Estimates for ideal, clean interfaces

ML-r2SCAN+rVV10 gives a film of Ru(0001) on Co₂MnGa(110) a work of separation per unit area of 4.93 J m-2. ML-r2SCAN+rVV10 gives a film of YNi₂(110) on MoP₂(010) a work of separation per unit area of 3.18 J m-2. ML-r2SCAN+rVV10 predicts that a film of Hf₃Al₃C₅(0001) on LiZn(111) has a work of separation per unit area of 1.89 J m-2. ML-r2SCAN+rVV10 gives a film of Cu₂SnTe₃(121) on W₅Si₃(101) a work of separation per unit area of 2.43 J m-2. ML-r2SCAN+rVV10 predicts that Pm-3m ZrRh3(110) on Fm-3m Au(110) has a work of separation per unit area of 4.24 J m-2. ML-r2SCAN+rVV10 predicts that a film of LaSF(001) on Ca₃SnO(110) has a work of separation per unit area of 0.78 J m-2. ML-r2SCAN+rVV10 gives a film of ZrSi₂(021) on Nb₃B₄(001) a work of separation per unit area of 3.94 J m-2. ML-r2SCAN+rVV10 gives a film of V₃B₂(110) on Sm₂O₂Se(01-11) (remark: this method failed a lab check: work of separation) a work of separation per unit area of 2.67 J m-2.